These calculated values have been blurred a little, so none is exact

- Co (space group P63/mmc), Pd migration by the vacancy mechanism, hcp, on Co's site, paired with a vacancy of Co: approximate DFT-r2SCAN 3D migration barrier 0.37 eV
- zinc-blende AlAs, V_{Al}-mediated Zn_{Al} diffusion, net charge -4: approximate DFT-HSE06 (remark: The guest and the vacancy have formal charges of one sign, so they may repel, and be kept together only by the definition) 3D migration barrier 1.42 eV
- α-quartz SiO2, phosphorus interstitial migration, singly positive: approximate DFT-HSE06 (remark: The lowest form's or the saddle's largest moves, in the smaller cell and then in HSE06, add up to over 0.8 Å, so HSE06's value is less sure) migration barrier along [0 0 1] 0.97 eV
- rock-salt TiN, V_{Ti}-mediated Co_{Ti} diffusion: approximate DFT-r2SCAN (remark: The lowest form has the vacancy as far from the guest as the definition allows, so they may repel, and be kept together only by the definition) 3D migration barrier 3.34 eV
- garnet Al5Y3O12, potassium interstitial migration, singly positive: approximate DFT-HSE06 (remark: 1 of the search's elastic bands or relaxations gave no result, which could hide a lower path) 3D migration barrier 1.02 eV
- α-quartz GeO2, tin interstitial migration, net charge +4: approximate DFT-r2SCAN (remark: r2SCAN's barrier changed by -0.35 eV from the smaller supercell to the larger, so it may not be converged in the cell's size) migration barrier along [0 0 1] 0.01 eV
- 3C-SiC, V_{Si}-mediated O_{Si} diffusion, net charge 0, unpaired electrons: 2: approximate DFT-r2SCAN (remark: The search reached its limit of time before it had tried every likely hop, so a lower path is likelier than usual; In r2SCAN the search met a form with two or more host atoms on other elements' sites, 4.7 eV under the path's top; The r2SCAN search in 128 sites also met a path whose top is at only about 6.1 eV; If the spin changes on the way, to 0 unpaired electrons, the barrier in r2SCAN could be as low as 4.90 eV, or lower if opposite spins part; If the spin changes on the way, to 0 unpaired electrons, the barrier in HSE06 could be as low as 5.23 eV, or lower if opposite spins part; In r2SCAN, in the smaller cell, this record's own spin lies at only 5.03 eV at the highest saddle of the path with 0 unpaired electrons) 3D migration barrier 6.57 eV
- β-Ga2O3, antimony interstitial migration, triply positive: approximate DFT-r2SCAN migration barrier along [0 1 0] 0.95 eV